Surrogate-model predictions

ML-predicted r²SCAN+rVV10 predicts that the Zr(10-11)/In(101) interface has a work of separation of 2.77 J/m².
ML-predicted r²SCAN+rVV10 predicts that P4/mmm FePd(101) on Im-3m W(111) has a work of separation of 4.47 J/m².
ML-predicted r²SCAN+rVV10 predicts that P63/mmc Zr2InN(0001) on Pm-3n V3Sn(100) has a work of separation of 3.66 J/m².
ML-predicted r²SCAN+rVV10 gives the NbO(100)/RuSe2(100) interface (remark: this method failed a lab check: work of separation) a work of separation of 2.66 J/m².
ML-predicted r²SCAN+rVV10 gives the cubic GaN(110)/cubic CdSe(110) interface a work of separation of 1.1 J/m².
ML-predicted r²SCAN+rVV10 gives the Mo2B(101) (CuAl2 structure)–W(110) interface (remark: this method has passed no lab check, and failed one on pairs that react) a work of separation of 5.31 J/m².
ML-predicted r²SCAN+rVV10 gives P4/mmm BaNb4O6(001) on P-6m2 MoP(10-11) a work of separation of 1.97 J/m².
ML-predicted r²SCAN+rVV10 predicts that the AgLaOS(001)/Sr3P4(110) interface has a work of separation of 1.4 J/m².
ML-predicted r²SCAN+rVV10 gives the Er(0001)/YPO4(100) interface (remark: this method failed a lab check: work of separation) a work of separation of 1.59 J/m².
ML-predicted r²SCAN+rVV10 gives the Nb2C(100)/Ru2B3(10-10) interface a work of separation of 3.98 J/m².
ML-predicted r²SCAN+rVV10 gives the YbSi2(10-11)/Zr5Ge3(10-10) interface a work of separation of 2.54 J/m².
ML-predicted r²SCAN+rVV10 predicts that the Ni3Sn4(100)/MgI2(01-11) interface (remark: this method failed a lab check: work of separation) has a work of separation of 0.82 J/m².